Surrogate-model predictions for materials that may not exist (not simulated directly).

formula & space group & functional & reflectance (λ = 633 nm) [%] \\
\hline
As$_3$Rh$_4$Y & P4/mmm, #123 & ML-r2SCAN & 53.4 \\